* amorphous Ge47Se35Bi18: ML-r2SCAN+rVV10 (remark: a learned potential made the glass) density 5.54 g/cm³
* a-P18.7Ba9.3Zr5.3O66.7: ML-r2SCAN+rVV10 (remark: a learned potential made the glass) density 3.90 g/cm³
* a-Al25.8Hf7.7Y5O61.5: ML-r2SCAN+rVV10 (remark: a learned potential made the glass) density 5.02 g/cm³
* a-Sc31.2Si4.7B3.1O60.9: ML-r2SCAN+rVV10 (remark: a learned potential made the glass) density 3.55 g/cm³
* a-Al26.2Si9.5K4O60.3: ML-r2SCAN+rVV10 (remark: a learned potential made the glass) density 2.72 g/cm³
* amorphous Ga51Co16W7Se26: ML-r2SCAN+rVV10 (remark: a learned potential made the glass) density 6.70 g/cm³
* amorphous Co76Zr24: ML-DFT (r2SCAN) (remark: a learned potential made the glass) density 8.21 g/cm³
* amorphous nickel-titanium-zirconium-iridium alloy (52 at.% Ni, 21 at.% Ti, 15 at.% Zr and 12 at.% Ir): ML-DFT (r2SCAN) (remark: a learned potential made the glass) density 9.16 g/cm³